Values estimated by a neural network for materials that may not exist (not first-principles results).

amorphous Si53Y29Ca18 oxide
functional: ML-r2SCAN with HSE06's shift
remark: a learned potential made the glass; this method failed a lab check
estimated band gap energy by the Tauc method: 6.38 eV

V19H13BrO (space group No. 139)
functional: ML-DFT-HSE06
estimated VBM–CBM gap: 0.00 eV

CuYOSe (space group No. 129), Mg-on-Y substitution, in the growth environment that most promotes this defect
functional: ML-r2SCAN with HSE06 band edges
remark: further charges may be stable
formation energy (E_F = E_g/2): 0.22 eV

SnTiGeO6 (0001) surface (space group No. 163)
functional: ML-r2SCAN+U
IP: 8.16 eV

cesium fluoride (CsF) (space group No. 221)
functional: ML-DFT-r2SCAN
modulus of elasticity in shear: 14.4 GPa

zirconium titanium tungsten oxide (ZrTiWO7) (space group No. 1), (100)-oriented surface
functional: ML-r2SCAN+rVV10
IP: 7.94 eV

Y2NiOsO6 (space group P21/c), (10-2) surface
functional: ML-DFT-r2SCAN
γ_surf: 1.53 J m-2

amorphous S72Ta28 oxynitride with 17% N
functional: ML-DFT-r2SCAN
remark: a learned potential made the glass
estimated electronic band gap taking tail states into account: 2.56 eV

cesium americium fluoride (Cs2AmF6) (space group No. 164)
functional: ML-r2SCAN+rVV10
remark: without LO-TO splitting
highest Γ-point phonon frequency: 509 cm-1

germanium(IV) fluoride (GeF4) (space group No. 139), F vacancy defect
functional: ML-DFT-HSE06
remark: further charges may be stable
(0/−1) CTL above the VBM: 4.81 eV

Y2BeSi2 (space group Amm2), (211) surface
functional: ML-DFT-r2SCAN
γ_surf: 1.44 J m-2

film of a-Al0.5Be0.5O1.5N0.17 on InAlAs2
functional: ML-r2SCAN with hybrid band edges
remark: a learned potential made the glass; this method failed a lab check
conduction band discontinuity (Al0.5Be0.5O1.5N0.17 minus InAlAs2): 2.23 eV